Output of a DFT surrogate for known or invented materials.

When NaAl7Fe3Ge2 (P6_3/mmc) is calculated with ML-r²SCAN+rVV10, the shear modulus is 54 GPa.
We ran ML-r²SCAN+rVV10 on Zn2GaSbN4 (Pc) and found that its shear modulus is 83 GPa.
We ran ML-r²SCAN+rVV10 on Ag2BeSiTe4 (I-4) and found that its shear modulus is 19.1 GPa.
When KAg23Pd7YF48 (P1) is calculated with ML-r²SCAN+U, the shear modulus is 10.3 GPa.
When LaYInSn (Amm2) is calculated with ML-r2SCAN meta-GGA, the shear modulus is 35.1 GPa.
We ran ML-r²SCAN+U+rVV10 on Cu2Li2O5 (P2_1/c) and found that its shear modulus is 39.0 GPa.
When CaHf5TiCrCo7Sb8 (R3m) is calculated with ML-DFT (PBEsol), the shear modulus is 66 GPa.
When Mg14ZrMn (Amm2) is calculated with ML-r2SCAN meta-GGA, the shear modulus is 24.1 GPa.
When RhBi2 (Fm-3m) is calculated with ML-r2SCAN meta-GGA, the shear modulus is 21.5 GPa.
We ran ML-r2SCAN meta-GGA on Ti2SiNi2GePt8Rh8 (Amm2) and found that its shear modulus is 94 GPa.
We ran ML-r2SCAN meta-GGA on Ca2Pd3Au (R-3m) and found that its shear modulus is 39.0 GPa.
When ScHf (Pmmn) is calculated with ML-r2SCAN meta-GGA, the shear modulus is 46.8 GPa.